Rough figures, taken from calculations and perturbed at random.

Based on approximate r²SCAN+rVV10, the ideal work of separation (W_sep) for CuAu(101) on a CaF2(110) substrate (remark: this method failed a lab check: a work of adhesion's change between two substrates) is estimated at 0.4 J/m².
Checked the approximate r²SCAN relative solute energy in bulk Si0.5Ge0.5 (solute in bulk Si taken as zero) for As_Ge or As_Si at the Si0.5Ge0.5/Si(110) interface (1.19×10¹⁴ cm⁻²) (remark: the alloy is an ordered stand-in) and got about 0.0 eV.
What does approximate r²SCAN give for the pair binding energy for (F_O-Si_Hf)^•• formed from F_O^• + Si_Hf^• (positive = bound) of a complex of a fluorine dopant on an oxygen site and a silicon-on-hafnium antisite defect in hafnon (HfSiO4)? about 0.89 eV.
With the approximate r²SCAN+rVV10 with HSE06 band edges functional, the Schottky barrier to the conduction band for a Ru(0001) [P6_3/mmc] contact to Bi2Se3(0001) [R-3m] (remark: this method failed a lab check: a barrier's change between two metals on one substrate) works out to -0.7 eV.
Note that the approximate PBE0 E(-/4-) - E_VBM for a complex of a hafnium dopant on a zirconium site and a zirconium monovacancy in monoclinic ZrO2 (remark: the host may rearrange around Hf_Zr–v_Zr(-1); Hf_Zr–v_Zr can rearrange into a lower defect) is about 2.57 eV.
When N in the Cu matrix (T = 500 K) is treated with approximate r²SCAN, the grain-boundary segregation free energy ΔG_seg is -0.8 eV.
Property: impurity energy at the interface relative to the Ge interior; system: N in place of Ge or Si at the interface of Ge on Si(001) (1.69×10¹⁴ per cm²) (remark: another sort of site lies lower); approximate HSE value: -0.45 eV.
For an aluminum dopant on a hafnium site in m-HfO2 (remark: the host may rearrange around Al_Hf(+1)), the E_CBM - E(+/0) expected from approximate HSE is about 5.41 eV.
We report the approximate HSE metastable E(3+/2+) - E_VBM for a complex of a nitrogen dopant on an oxygen site and hydrogen in an interstitial position in wurtzite ZnO (P6_3mc) as 0.2 eV.
Going by approximate r²SCAN+rVV10 with HSE06 band edges, the valence band discontinuity ΔEv (positive if higher in the bottom layer) for 1L-WSe2/1L-CdI2 (remark: this method failed a lab check: barrier for holes) should be about -1.61 eV.
